Surrogate-model predictions

- bixbyite Y2O3, Nb_int [+5]: surrogate HSE06 migration barrier 2.07 eV